# Machine-learning estimates for real and hypothetical materials (not simulated directly)

Task: estimate the ML-r2SCAN+rVV10 with HSE06 band edges result for hexagonal CdS(11-20) on Zn2SnO4(101) [spinel (111)].
Answer: valence offset (film less substrate) 0.6 eV

Q: What does ML-HSE06 + spin-orbit coupling give for the junction between In0.1875Al0.25Ga0.5625P and Al0.6875Ga0.3125As0.5625P0.4375, strained to Al0.125Ga0.875P (001) (remark: this method failed a lab check)?
A: The hole barrier from the first layer into the second is -0.1 eV.

Q: What does ML-HSE06 + spin-orbit coupling give for the junction between AlxGa1−xN (x = 0.3125) and In0.1875Al0.4375Ga0.375N, strained to GaN (0001) (remark: this method failed a lab check)?
A: The electron barrier from the first layer into the second is -0.4 eV.

Task: estimate the ML-r2SCAN+rVV10 with HSE06 band edges result for ML MoTe2 on an Au(110) electrode (remark: this method failed a lab check).
Answer: electron barrier 0.5 eV

Q: What does an ML model of a dielectric-dependent hybrid + spin-orbit coupling give for the junction between PbZrxSn1−xO3 (x = 0.25) and NaTaO3, strained to K0.5Ag0.5NbO3 (001) (remark: this method failed a lab check)?
A: The electron barrier from the first layer into the second is 0.1 eV.

Task: estimate the ML-r2SCAN+rVV10 with HSE06 band edges result for PtO2(010) on PbZrO3(001).
Answer: valence offset (film less substrate) 0.0 eV

Q: What does ML-r2SCAN+rVV10 with HSE06 band edges give for La2O2S(0001) on SiO2(001) (P41212)?
A: The valence offset (film less substrate) is 2.4 eV.

Task: estimate the ML-r2SCAN result for the (001) surface plane of Ag3AlGe2 (silver aluminum germanide) in P-4m2, #115.
Answer: surface energy 0.7 J/m2

Q: What does ML-r2SCAN+rVV10 give for amorphous Fe48Co46Al6 oxide (remark: a learned potential made the glass)?
A: The density is 5.4 g/cm³.

Task: estimate the ML-r2SCAN+rVV10 with HSE06 band edges result for LaScO3(001) on Li2Se(110).
Answer: valence offset (film less substrate) -1.4 eV

Q: What does ML-r2SCAN give for the (100) surface of V2NiH6 in I4/mmm?
A: The work function is 4.3 eV.

Q: What does ML-r2SCAN give for Sr2SiZn6 in P-3m1, #164?
A: The formation energy is -0.2 eV/atom.

Task: estimate the ML-r2SCAN+rVV10 result for amorphous Se76Ta24 oxynitride with 25% N (remark: a learned potential made the glass).
Answer: density 5.3 g/cm³

Q: What does ML-r2SCAN+rVV10 give for a-Al26Se74 (remark: a learned potential made the glass)?
A: The formation energy is -0.5 eV/atom.

Q: What does ML-r2SCAN give for Mg2Er on Ga2AsP(110)?
A: The interface energy is -1.1 J/m².

Q: What does ML-r2SCAN+rVV10 give for Ni3P(100) covered by NbSe2(0001), fit 2 (remark: this method failed a lab check)?
A: The work of separation is 1.5 J/m².